| crystal | space group | theory | result |
|---|---|---|---|
| La2Te2PtI3Br | P1 | ML-DFT (r2SCAN) | enthalpy of formation -1.49 eV/atom |
| Cr2AlFe2 | P4/mbm | ML-DFT (r2SCAN) | enthalpy of formation 0.10 eV/atom |
| C15H20O3 | P-1 | ML-r2SCAN+rVV10 | m_e* 8.7 m0 |
| (010)-oriented triclinic Chevrel phase EuMo6S8 surface | - | ML-r2SCAN+rVV10 | γ_surf 0.72 J/m2 |